* Ag$_{2}$ZnSiTe$_{4}$ [I$\bar{4}$], silver vacancy: ML-hybrid DFT (HSE06) (remark: further charges may be stable) transition level above valence band (0/-1) 0.04 eV
* AgMg$_{2}$GaS$_{4}$ [I$\bar{4}$2m], sulfur-site antimony: ML-hybrid DFT (HSE06) (remark: further charges may be stable) transition level above valence band (0/-1) 1.87 eV
* Ge$_{2}$SSe [R3m], sulfur-site bromine: ML-r²SCAN+rVV10 with HSE06 band edges (remark: further charges may be stable) transition level above valence band (0/-1) 0.44 eV
* RhF$_{3}$ (rhodium trifluoride) [R$\bar{3}$c], fluorine-site titanium: ML-DD-RSH-CAM (remark: further charges may be stable) transition level above valence band (0/-1) 3.93 eV
* AlN (aluminum nitride) [P6$_{3}$mc], aluminum-site nickel: ML-DD-RSH-CAM (remark: further charges may be stable) transition level above valence band (0/-1) 2.65 eV
* La$_{2}$MoO$_{6}$ [P1], lanthanum-site magnesium: ML-r²SCAN with HSE06 band edges (remark: further charges may be stable) transition level above valence band (0/-1) 1.22 eV
* CaCuTeBi [P2$_{1}$/c], bismuth-site nitrogen: ML-r²SCAN with HSE06 band edges (remark: further charges may be stable) transition level above valence band (0/-1) 0.32 eV
* Be$_{2}$Ge$_{2}$As$_{3}$P [C2], arsenic-site oxygen: ML-hybrid DFT (HSE06) (remark: further charges may be stable) transition level above valence band (0/-1) 0.61 eV
* Sr$_{4}$SbAsO [I4mm], strontium-site germanium: ML-hybrid DFT (HSE06) (remark: further charges may be stable) transition level above valence band (0/-1) 1.39 eV
* Ca$_{2}$Si (dicalcium silicide) [Pnma], calcium-site plutonium: ML-hybrid DFT (HSE06) (remark: further charges may be stable) transition level above valence band (0/-1) 0.61 eV
* K3Li3P2 [R-3m], P vacancy: ML-r²SCAN with HSE06 band edges (remark: further charges may be stable) transition level above valence band (0/-1) 2.21 eV
* Bi$_{2}$Si$_{4}$O$_{11}$ [P4$_{2}$/m], bismuth-on-silicon antisite defect: ML-r²SCAN with HSE06 band edges (remark: further charges may be stable) transition level above valence band (0/-1) 2.13 eV
* La$_{3}$ScO$_{6}$ [Ia$\bar{3}$], oxygen vacancy: ML-r²SCAN with HSE06 band edges (remark: further charges may be stable) transition level above valence band (0/-1) 4.12 eV
* CsY3Cu2Te6 [C2/m], N on Te's site: ML-DD-RSH-CAM (remark: further charges may be stable) transition level above valence band (0/-1) 0.02 eV
* Ca$_{3}$AlP$_{3}$ [Cmce], aluminum-site magnesium: ML-hybrid DFT (HSE06) (remark: further charges may be stable) transition level above valence band (0/-1) 0.16 eV
* Y2Se3 [Fddd], F on Se's site: ML-r²SCAN+rVV10 with HSE06 band edges (remark: further charges may be stable) transition level above valence band (0/-1) 2.32 eV